Surrogate-model predictions for possibly hypothetical materials (not simulated directly):

At the ML-r²SCAN+rVV10 level, Si(111) grown on AlInN2(010) [wurtzite (10-10)] shows a shortest distance across of 1.8 Å.